Approximate values: calculated results with some random noise added.

Approximate r²SCAN puts the trap level E$_t$ − E$_v$ (0/−1) for C replacing O adjacent to Al replacing Si in low quartz (silica) (remark: Al_Si–C_O(0) has rearranged away from the named sites; Al_Si–C_O(-1) is lower with its parts further apart) at 3.0 eV.
[approximate HSE06] The trap level E$_t$ − E$_v$ (+2/0) for C replacing O adjacent to C replacing O in ordered Hf$_{0.5}$Zr$_{0.5}$O$_2$ (Pc, No. 7, ordered mixed crystal) (remark: a level of C_O–C_O may be missing) is about 3.59 eV.
For the binding energy E$_b$ for neutral defects (positive if bound) of Al on Hf's site next to Mg on Hf's site in monoclinic HfO2 (P21/c) (remark: the host may rearrange around Al_Hf–Mg_Hf(0)), approximate HSE06 yields 1.12 eV.
The short answer is that the approximate HSE06 + spin-orbit coupling electron barrier from Al$_{0.0625}$Ga$_{0.9375}$As$_{0.5625}$Sb$_{0.4375}$ into Al$_{0.75}$Ga$_{0.25}$As$_{0.6875}$Sb$_{0.3125}$ for Al0.0625Ga0.9375As0.5625Sb0.4375/Al0.75Ga0.25As0.6875Sb0.3125 on InP(001) is 0.38 eV.
Turning to the Cl impurity in Pt at T = 450 K, the approximate r²SCAN grain boundary segregation free energy amounts to -1.07 eV.
The dopant energy difference (Si$_{0.75}$Ge$_{0.25}$ interior minus Si interior) for the Si$_{0.75}$Ge$_{0.25}$/Si(001) heterojunction with Sn on an interfacial Ge or Si site (areal density 1.69 × 10¹⁴ cm⁻²) (remark: the alloy is an ordered stand-in), according to approximate HSE06, is about -0.01 eV.
The approximate r²SCAN segregation energy per point defect for the Σ5(310) symmetric tilt grain boundary in W with Si on the large-volume substitutional site is about -1.16 eV.
